A fitted model's guesses for materials that may not exist.

## Sn2La2O7 (P-1), N_{O} defect
ML-r2SCAN with HSE06 band edges results
remark: further charges may be stable
(0/+) charge transition level above the VBM: 1.49 eV

## W7Ti2N10 (P4/mmm), Ti–N antisite pair, charge: 0
ML-DFT (r2SCAN) results
formation energy of a close antisite pair: 6.61 eV

## Sc14Cd7Te27Pb7Se7S (P21)
ML-hybrid DFT (HSE06) results
predicted E_gap: 1.51 eV

## Zn2CaO3 (Cc)
ML-DFT (r2SCAN) results
r2SCAN-BTE orientationally averaged lattice thermal conductivity at 300 K in the isotopically pure limit: 7.0 W/(m·K)

## FeNi3 on GaN(10-10)
ML-r2SCAN with HSE06 band edges results
remark: this method failed a lab check
φ_Bn: 1.28 eV

## P63/mmc Mo2GaC(0001) on R-3m Bi4Te3(10-14)
ML-r2SCAN+rVV10 results
remark: this method failed a lab check
work of separation: 2.79 J/m2

## ScAgSrF7 (P21/c)
ML-DFT (r2SCAN) results
electron band mass: 20.4 m₀

## amorphous Ag65Ge24Al11 oxide
ML-r2SCAN+rVV10 results
remark: a learned potential made the glass
formation energy relative to the pure elements: -1.32 eV atom⁻¹

## MoB–GaAs(110) interface
ML-DFT (r2SCAN) results
interfacial energy σ: 1.86 J/m2

## Pnma BaSi2O5(100) on F-43m BAs(111)B
ML-r2SCAN+rVV10 with HSE06 band edges results
barrier height for holes going from BaSi2O5 to BAs: -2.60 eV

## Mn9Cu6O20 (C2/m)
ML-r2SCAN+U results
predicted E_gap: 0.00 eV

## ZnCr3O13P3 (P21/m)
ML-r2SCAN+U results
compression modulus: 119 GPa

## film of ThTe(110) on InP(110)
ML-r2SCAN+rVV10 with HSE06 band edges results
remark: this method failed a lab check
φ_Bn: 0.23 eV

## SrSn2As2(0001) deposited on V2AlC(0001)
ML-r2SCAN+rVV10 results
remark: this method failed a lab check
work of separation: 2.07 J/m2

## CsS(101) on WSe2(0001)
ML-r2SCAN+rVV10 with HSE06 band edges results
barrier height for holes going from CsS to WSe2: 0.70 eV

## BaGeSnS4(10-1) surface (P21/m), from the bulk band edges
ML-hybrid DFT (HSE06) results
E_vac − E_VBM: 5.18 eV

## Ga3InSbAs3 (P1), Sb_{i} defect, optimal growth conditions for forming the defect
ML-r2SCAN+rVV10 with HSE06 band edges results
remark: further charges may be stable
E_form (E_F at midgap): 3.40 eV

## Ni4GeAu3 (Pmmm)
ML-DFT (r2SCAN) results
predicted E_gap: 0.00 eV

## Ga2ZnNi5 (Cmmm), neutral V_{Ni} defect, Ni-rich growth conditions
ML-DFT (r2SCAN) results
formation energy: 1.08 eV

## LiKF2 (Cmcm)
ML-r2SCAN+U results
compression modulus: 40.5 GPa

## HgNi2Sm2(061) surface (Cmmm)
ML-RPBE results
adsorption energy of atomic nitrogen at the GGA-RPBE level: -0.63 eV

## (Ac,V)O_x-inserted amorphous SiO2/HfO2 (inserted cations: 75% Ac, 25% V)
ML-DFT (r2SCAN) results
remark: a learned potential made the glass; this method failed a lab check; the HfO2 is largely crystalline
change in threshold voltage: -0.511 V

## amorphous Si60Ti40 oxide
an ML model of a learned potential results
ρ_mass: 2.73 g cm⁻³

## interface of MgSe with AlAsSb (Sb content 75%) (substrate: InAs0.375P0.625(001))
ML-HSE06+SOC results
remark: this method failed a lab check
barrier height for electrons going from MgSe to AlAs0.25Sb0.75: 0.17 eV